formula, space group, case, theory, remark, result
"β-Al₀.₇₅In₀.₂₅GaO₃–β-(Al₀.₂₅Ga₀.₇₅)₂O₃ heterointerface, coherently strained to (010)-oriented β-Al₀.₅In₀.₂₅Ga₁.₂₅O₃", -, -, an ML model of a dielectric-dependent hybrid+SOC, this method failed a lab check, valence band offset (β-Al₀.₇₅In₀.₂₅GaO₃ relative to β-Al₀.₅Ga₁.₅O₃) -0.07 eV
Im-3m Mo(100) on I4/mmm K2UO4(001), -, -, ML-r2SCAN+rVV10 with HSE06 band edges, this method failed a lab check, E_c − E_F at the interface 0.54 eV
Ge2 Ni4 S3, P-3m1, -, ML-GGA-PBEsol, -, electrical resistivity at 300 K 42.2 micro-ohm cm
Ba2Au, Pbca, (100) surface, ML-r²SCAN, -, Cl adsorption energy (r2SCAN) -3.21 eV
Ca1 Li4 N3 Y1, P3, -, ML-r²SCAN, -, E_form -0.87 eV atom⁻¹
Cd1 Eu3 Te4, P-4m2, "neutral Cd vacancy (V_Cd), Cd-rich growth conditions", ML-r2SCAN+rVV10, -, defect formation energy 0.75 eV
Ba1 S2 Se1 Zr1, P4/mbm, 300 K, ML-r2SCAN+rVV10, -, monoisotopic lattice thermal conductivity 1.93 W/m·K
O4 Pd1 Sm2, P2₁/c, (010) face, an ML model of the study of adsorption in HSE06 (starting from r2SCAN's structures), -, hybrid-DFT (HSE06) adsorption energy for *F -0.19 eV